Predictions of a model fitted to DFT for real and hypothetical materials (not calculations):

Crystal; Space group; System; Functional; Valence band maximum below the vacuum level [eV]
Sr3InGa3O6(SbO4)2; P321; (10-10) surface; ML-DFT (PBEsol); 6.11
K2TiS3; Cmcm, No. 63; (201) slab; ML-r²SCAN+rVV10; 4.91
Li2MgBeSe3; Pna2_1, No. 33; (010) slab; ML-r²SCAN+rVV10; 6.10
BaS4O4; I4/mcm; (105) surface; ML-r²SCAN+rVV10; 5.76